Estimates for ideal, clean interfaces

a film of Fe(110) (Im-3m) on Y2C3(110) (I-43d) was studied in ML-r2SCAN+rVV10, where its work of separation equals 2.3 J m⁻².
a film of Dy2O2Te(102) (I4/mmm) on CaZn2P2(10-11) (P-3m1) was studied in ML-r2SCAN+rVV10, where its work of separation equals 0.9 J m⁻².
a film of Pt3Si(10-1) (C2/m) on Co3O4(110) (Fd-3m) was studied in ML-r2SCAN+rVV10 (remark: this method failed a lab check: work of separation), where its work of separation equals 2.2 J m⁻².
P63/mmc Sc2O2S(0001) on P-3m1 SrZn2P2(0001) was studied in ML-r2SCAN+rVV10, where its work of separation equals 0.5 J m⁻².
Within ML-r2SCAN+rVV10, a film of TaAs(103) (I41md) on AgAuF4(112) (I4/mcm) (remark: this method failed a lab check: work of separation) is found to have a work of separation of 2 J m⁻².
Within ML-r2SCAN+rVV10, a film of AlGaAs2(112) (P-4m2) [zincblende (110)] on LaOF(100) (P4/nmm) is found to have a work of separation of 1.6 J m⁻².
Within ML-r2SCAN+rVV10, a film of NbC(100) (Fm-3m) on SnO2(100) (P42/mnm) (remark: this method failed a lab check: work of separation) is found to have a work of separation of 1.6 J m⁻².
Within ML-r2SCAN+rVV10, Cr(110) on AlN(11−20) (wurtzite structure) (remark: this method failed its lab check) is found to have a work of separation of 2.6 J m⁻².
Pnma CsPbBr3(010) on Pna21 MgGeN2(010) was studied in ML-r2SCAN+rVV10, where its work of separation equals 0.7 J m⁻².
Within ML-r2SCAN+rVV10, Pm-3m NdHg(111) on Pm-3m HoHg(111) is found to have a work of separation of 2.6 J m⁻².
Fm-3m Au(100) on Fm-3m Co2FeSi(111) was studied in ML-r2SCAN+rVV10, where its work of separation equals 3.4 J m⁻².
a film of Cu3NbS4(110) (P-43m) on InGaP2(112) (P-4m2) [zincblende (110)] was studied in ML-r2SCAN+rVV10, where its work of separation equals 0.9 J m⁻².
a film of Re(0001) (P63/mmc) on W5Si3(101) (I4/mcm) was studied in ML-r2SCAN+rVV10, where its work of separation equals 5.1 J m⁻².
a film of CrB4(001) (Pnnm) on B6P(10-11) (R-3m) was studied in ML-r2SCAN+rVV10 (remark: this method failed a lab check: work of separation), where its work of separation equals 3.6 J m⁻².
Within ML-r2SCAN+rVV10, a film of Mg(0001) (P63/mmc) on VIr3(111) (Pm-3m) is found to have a work of separation of 3.3 J m⁻².
Within ML-r2SCAN+rVV10, a film of Mo3Ga(100) (Pm-3n) on ScAl3(110) (Pm-3m) is found to have a work of separation of 3.5 J m⁻².
a film of TmTl(110) (Pm-3m) on Fe(100) (Im-3m) was studied in ML-r2SCAN+rVV10, where its work of separation equals 2.9 J m⁻².
Within ML-r2SCAN+rVV10, a film of TaIr3(100) (Pm-3m) on CdCN2(11-20) (R-3m) (remark: this method failed a lab check: work of separation) is found to have a work of separation of 2.2 J m⁻².
Cd(0001) on Y2Si2O7(111) (thortveitite structure) was studied in ML-r2SCAN+rVV10 (remark: this method failed a lab check: a work of adhesion's change between two substrates), where its work of separation equals 0.6 J m⁻².
Within ML-r2SCAN+rVV10, a film of TiAl3(112) (I4/mmm) on Mo5Si3(101) (I4/mcm) is found to have a work of separation of 3.8 J m⁻².
Within ML-r2SCAN+rVV10, a film of InTe(100) (Fm-3m) on CaAgP(10-10) (P-62m) (remark: this method failed a lab check: work of separation) is found to have a work of separation of 1.2 J m⁻².
a film of YPd3(111) (Pm-3m) on GeSb2Te4(0001) (R-3m) was studied in ML-r2SCAN+rVV10 (remark: this method failed a lab check: work of separation), where its work of separation equals 1.4 J m⁻².
Within ML-r2SCAN+rVV10, a film of YRh2(100) (Fd-3m) on ZnAl2Se4(001) (I-4) (remark: this method failed a lab check: work of separation) is found to have a work of separation of 2.3 J m⁻².
a film of Hf5Al3N(10-11) (P63/mcm) on InS(010) (Pnnm) was studied in ML-r2SCAN+rVV10 (remark: this method failed a lab check: work of separation), where its work of separation equals 2.6 J m⁻².
Within ML-r2SCAN+rVV10, Pm-3n V3Ge(100) on Pm-3m SrTl(111) is found to have a work of separation of 2 J m⁻².
Ce(111)/NbC(110) (rock salt type) was studied in ML-r2SCAN+rVV10 (remark: this method has passed no lab check, and failed one on pairs that react), where its work of separation equals 4.1 J m⁻².
Within ML-r2SCAN+rVV10, a film of HfN(100) (Fm-3m) on CuScO2(10-10) (P63/mmc) (remark: this method failed a lab check: work of separation) is found to have a work of separation of 1.7 J m⁻².
Within ML-r2SCAN+rVV10, a film of ZrGe(001) (Pnma) on VIr3(110) (Pm-3m) is found to have a work of separation of 4 J m⁻².
Within ML-r2SCAN+rVV10, a film of TaB(001) (Cmcm) on LaSeF(10-10) (P63/mmc) (remark: this method failed a lab check: work of separation) is found to have a work of separation of 1.3 J m⁻².
a film of Be(0001) (P63/mmc) on NiSi(001) (Pnma) was studied in ML-r2SCAN+rVV10, where its work of separation equals 2.9 J m⁻².
Mg(0001)/La2O3(0001) (A-type sesquioxide type) was studied in ML-r2SCAN+rVV10 (remark: this method failed a lab check: a work of adhesion's change between two substrates), where its work of separation equals 0.6 J m⁻².
a film of CuAlTe2(103) (I-42d) on KCl(110) (Fm-3m) was studied in ML-r2SCAN+rVV10, where its work of separation equals 0.3 J m⁻².